Machine-learning estimates, not calculations

wurtzite BeO in P6₃mc, No. 186, vacancy-assisted diffusion of substitutional Nb on Be sites, q = +1 by ML-estimated r²SCAN => migration barrier 2.72 eV
rhombohedral AlLaO₃ in R3̄c, No. 167, interstitial N diffusion, q = +1 by estimated HSE06 => migration barrier 1.82 eV
4H-SiC in P6₃mc, No. 186, vacancy-assisted diffusion of substitutional Cr on C sites, q = -1 by estimated r²SCAN => migration barrier 4.16 eV
Ge in Fd-3m, vanadium migration by the interstitial mechanism, diamond-cubic, charge 0 by ML-HSE06 => migration barrier 0.92 eV
bixbyite Y₂O₃ in Ia3̄, No. 206, interstitial Na diffusion, q = +1 by estimated r²SCAN => migration barrier 1.33 eV
BAs in F-43m, Zr migration by the vacancy mechanism, zinc-blende, on B's site, paired with a vacancy of B, charge 0 by estimated HSE06 => migration barrier 3.97 eV
orthorhombic YF₃ in Pnma, No. 62, interstitial N diffusion, q = +3 by ML-predicted r²SCAN => migration barrier 0.99 eV
C in Fd-3m, Cl migration by the vacancy mechanism, diamond-cubic, on C's site, paired with a vacancy of C, charge +1 by ML-estimated HSE06 => migration barrier 6.65 eV